Calculated results with some random noise added

approximate HSE06 gives the C(Si)–Sc(Si) center in 4H-silicon carbide an E(−/0) - E_VBM of 1.14 eV.

approximate HSE06 gives the Ba(Hf)–Nb(Hf) center in monoclinic hafnia (P21/c) an E(3−/2−) - E_VBM of 5.04 eV.